According to ML-r²SCAN, Pb3Au on amorphous Al2O3 (remark: a learned potential made the glass; this method failed a lab check) has an effective work function of 4.04 eV.

According to ML-r²SCAN, Ca3Pd on amorphous HfO2 (remark: a learned potential made the glass; this method failed a lab check) has an effective work function of 3.25 eV.

At the ML-r²SCAN level, a crystalline ZrTiC₂ gate on HfO₂, with 2 O/nm² at the interface (remark: a learned potential made the glass; this method failed a lab check) shows an effective work function of 3.48 eV.

According to ML-r²SCAN, Al3Cu on amorphous ZrO2 (remark: a learned potential made the glass; this method failed a lab check) has an effective work function of 3.62 eV.

According to ML-r²SCAN, W3Au on amorphous HfO2 with 4.5 O/nm² between them (remark: a learned potential made the glass; this method failed a lab check) has an effective work function of 4.57 eV.

According to ML-r²SCAN, SiZr on amorphous HfSiO4 (remark: a learned potential made the glass; this method failed a lab check) has an effective work function of 3.93 eV.

According to ML-r²SCAN, a largely disordered LuZn gate on ZrO₂, with 4.5 O/nm² at the interface (remark: a learned potential made the glass; this method failed a lab check) has an effective work function of 3.49 eV.

At the ML-r²SCAN level, a HfSn gate on ZrO₂ (remark: a learned potential made the glass; this method failed a lab check) shows an effective work function of 3.74 eV.